Compound  Theory  Remark  Electron barrier [eV]
PtCoO2 on Si(110), with segregated Pt  ML-r2SCAN with HSE06 band edges  this method failed a lab check  0.3